# Surrogate-model predictions (not calculations)

ML-r2SCAN+rVV10 run on amorphous Al61Y29Ta10 oxide (remark: a learned potential made the glass) finished: formation energy E_f = -3.41 eV atom⁻¹
ML-r2SCAN with HSE06 band edges run on Ni2In/3C-SiC (001) Schottky contact (remark: this method failed a lab check) finished: Schottky barrier to the conduction band = 0.70 eV